Learned estimates of DFT results for known or invented materials

1. LiAlCoS3 (lithium aluminum cobalt sulfide) (Cmcm): ML-r²SCAN+rVV10 and HSE06 electronic permittivity 6.21
2. amorphous Mg43In34Sb23 oxide: ML-r²SCAN+rVV10 (remark: a learned potential made the glass) density 5.45 g/cm³
3. Ta (Im-3m), dilute Sn solute: ML-r2SCAN heat of solution from its element -0.36 eV
4. MgO (100) on top of GeSb2Te4 (0001): ML-r²SCAN+rVV10 (remark: this method failed a lab check) work of separation 0.33 J/m²
5. a-(ZrO2)0.901(Nb2O5)0.082(Al2O3)0.016: ML-r²SCAN+rVV10 (remark: a learned potential made the glass) density 5.37 g/cm³
6. lanthanum arsenide (Fm-3m), (1 0 0)-oriented surface: ML-LDA surface energy 0.74 J/m²
7. Fm-3m NiSi2(111) on Fm-3m Cs2GeF6(111), fit 4: ML-r²SCAN+rVV10 with HSE06 band edges (remark: this method failed a lab check) electron barrier 2.98 eV
8. Fe3Si contact to BP (001): ML-r2SCAN interface energy 2.33 J/m²
9. 4H SiC(11-20) on Fd-3m MgAl2O4(111): ML-r²SCAN+rVV10 with HSE06 band edges valence offset (film less substrate) 2.62 eV
10. AgZn contact to diamond (100): ML-r²SCAN with HSE06 band edges (remark: this method failed a lab check) electron barrier 4.60 eV
11. NiPt2Te2 (C2/c), (20-1) surface: ML-r²SCAN+rVV10 surface energy 0.61 J/m²
12. Si0.0625Ge0.9375/Si0.09375Ge0.84375Sn0.0625 on GaSb(001): ML-HSE06 + spin-orbit coupling (remark: this method failed a lab check) hole barrier from the first layer into the second 0.03 eV
13. a-(ZnO)0.755(HfO2)0.181(Al2O3)0.064: ML-r²SCAN+rVV10 (remark: a learned potential made the glass) density 6.15 g/cm³
14. a-Si0.67Al0.21B0.12O0.248N1.058: ML-r²SCAN+rVV10 (remark: a learned potential made the glass) formation energy -1.41 eV/atom
15. Sc5Ge7As2Se7 (P-6), neutral Ge monovacancy, Ge-rich: ML-r²SCAN+rVV10 formation energy 0.09 eV
16. Y2O3 (110) (bixbyite type) covered by Au (111): ML-r²SCAN+rVV10 with HSE06 band edges electron barrier 3.31 eV
17. CePuO2Te (I4mm), Te vacancy hopping, ion charge: 3, path: the easiest: ML-HSE06 on a learned potential's paths migration barrier 1.18 eV
18. SbTe (P-3m1): ML-r²SCAN+rVV10 bulk modulus 32.9 GPa
19. Mo4InB4 (molybdenum indium boride) (Pmmn): ML-r2SCAN estimated band gap 0.00 eV
20. InGa3S5 (P1): ML-r²SCAN+rVV10 hole mass 1.75 m_e
21. YPd3 intermetallic (R-3m), (01-12)-oriented surface: ML-r2SCAN work function 4.09 eV
22. AuBr homobilayer: ML-r²SCAN+rVV10 (remark: this method failed a lab check) work of separation 0.255 J/m²
23. Sc3In5O12 (Ia-3d): ML-r2SCAN formation energy -2.37 eV per atom
24. Si0.6Sr0.4Te0.97N0.42 in contact with monolayer MoS2: ML-r²SCAN with hybrid band edges (remark: a learned potential made the glass; this method failed a lab check) electron barrier 1.83 eV